Machine-learning estimates for possibly hypothetical materials (not calculations):

Calculations on the KNb0.5Ta0.5O3/LaSc0.75Ga0.25O3 heterojunction on KNbO3(001) with an ML model of a dielectric-dependent hybrid with spin–orbit coupling (remark: this method failed a lab check) yield a barrier height for electrons going from KTa0.5Nb0.5O3 to LaGa0.25Sc0.75O3 of 3.17 eV.
Calculations on Rb6Nb2PO7F7 (R-3) with ML-r²SCAN yield an electron effective mass m* of 17.3 m_e.